# Output of a DFT surrogate for real and hypothetical materials (not simulated directly)

When hexagonal Al₄Ni₆Y [P-6m2, No. 187] is calculated with ML-r2SCAN, the ε2^inter(0.75 eV) is 53. We ran ML-r2SCAN on trigonal NiPd₄PtZn₃ [P-3m1, No. 164] and found that its ε2^inter(0.75 eV) is 58. We ran ML-r2SCAN on rhombohedral Ag₃Al₄Mg₂S₁₅Sr [R3m, No. 160] and found that its ε2^inter(0.75 eV) is 5.01. We ran ML-r2SCAN on YSc2UB6 [P21/m] and found that its ε2^inter(0.75 eV) is 33.3. We ran ML-r2SCAN on tetragonal Au₈Bi₃ErPdSn₈ [P4₂/mnm, No. 136] and found that its ε2^inter(0.75 eV) is 80. When ZrSi2Pd [P4/mmm] is calculated with ML-r2SCAN, the ε2^inter(0.75 eV) is 36.4. We ran ML-r2SCAN on Sc18AlGa2Ag2Rh4 [R-3m] and found that its ε2^inter(0.75 eV) is 39.6. We ran ML-r2SCAN on BaIr5Si2 [Immm] and found that its ε2^inter(0.75 eV) is 44.6. When rhombohedral Ag₄BaMg₂Zn [R-3m, No. 166] is calculated with ML-r2SCAN, the ε2^inter(0.75 eV) is 50.9. When Ir2CuBi [Pmmn] is calculated with ML-r2SCAN, the ε2^inter(0.75 eV) is 45.8. We ran ML-r2SCAN on NiRh3B3 [R-3] and found that its ε2^inter(0.75 eV) is 52. When orthorhombic BPd₃ [Pnma, No. 62] is calculated with ML-r2SCAN, the ε2^inter(0.75 eV) is 52. When trigonal Cr₃La₂MgRh₁₆Sn₃Zn₉ [P-3m1, No. 164] is calculated with ML-r2SCAN, the ε2^inter(0.75 eV) is 46.6. We ran ML-r2SCAN on tetragonal In₂Pd₉Sn [P4/mmm, No. 123] and found that its ε2^inter(0.75 eV) is 34.0. We ran ML-r2SCAN on tetragonal Al₄Au₃Ba₂Ga [P-4m2, No. 115] and found that its ε2^inter(0.75 eV) is 43.6. We ran ML-r2SCAN on monoclinic Be₇Ga₂Nb₄Pd₃₂Ti₆ [C2/m, No. 12] and found that its ε2^inter(0.75 eV) is 50.2. When monoclinic Cu₄P₄RuZr₂ [Pm, No. 6] is calculated with ML-r2SCAN, the ε2^inter(0.75 eV) is 30.9. We ran ML-r2SCAN on tetragonal Cd₂Ni₅Zn [I4/mmm, No. 139] and found that its ε2^inter(0.75 eV) is 56. We ran ML-r2SCAN on tetragonal GaRhZr₄ [I422, No. 97] and found that its ε2^inter(0.75 eV) is 84. We ran ML-r2SCAN+rVV10 on La3SbTe2 [Immm] and found that its ε2^inter(0.75 eV) is 1.45. When cubic MoPt₃ [Pm-3m, No. 221] is calculated with ML-r2SCAN, the ε2^inter(0.75 eV) is 72. When monoclinic Se₃SnTi [P2₁/m, No. 11] is calculated with ML-r2SCAN+rVV10, the ε2^inter(0.75 eV) is 13.8. We ran ML-r2SCAN on monoclinic CuGaMg₂ [P2₁/m, No. 11] and found that its ε2^inter(0.75 eV) is 46.7. When BiNb2O6 [C2/m] is calculated with ML-r2SCAN, the ε2^inter(0.75 eV) is 2.17. When rhombohedral Cr₂Hf₆NiRu₉ [R-3m, No. 166] is calculated with ML-r2SCAN, the ε2^inter(0.75 eV) is 50.1. When orthorhombic Ag₆Cr₅Pd [Immm, No. 71] is calculated with ML-r2SCAN, the ε2^inter(0.75 eV) is 41.5. When tetragonal CoHf₄Mn₃ [I4/m, No. 87] is calculated with ML-r2SCAN, the ε2^inter(0.75 eV) is 46.1. When orthorhombic BMoZn [Pnma, No. 62] is calculated with ML-r2SCAN, the ε2^inter(0.75 eV) is 21.8. When tetragonal Ag₉Au₂Mg [P4/mmm, No. 123] is calculated with ML-r2SCAN, the ε2^inter(0.75 eV) is 25.2. We ran ML-r2SCAN on rhombohedral Ca₃In₄NiRh [R3m, No. 160] and found that its ε2^inter(0.75 eV) is 40.7. When orthorhombic AlBiTa₃ [Cmcm, No. 63] is calculated with ML-r2SCAN, the ε2^inter(0.75 eV) is 38.6. When monoclinic Au₆InRh [C2/m, No. 12] is calculated with ML-r2SCAN, the ε2^inter(0.75 eV) is 44.6.